1L MoSe$_2$ contacted by Td-MoTe$_2$ by ML-r2SCAN+rVV10 with HSE06 band edges (remark: this method failed a lab check) -> electron barrier 0.9 eV
cubic TaAu$_3$Te$_4$ (100) surface (P-43m) by ML-RPBE -> adsorption energy of S by RPBE 0.6 eV
monoclinic C$_8$H$_4$Br$_2$O$_2$ (C2/c) by ML-r2SCAN+rVV10 -> hole mass 4 m_e
orthorhombic ZnMgGe (101) surface (Pnma) by ML-r²SCAN -> surface energy 0.7 J/m2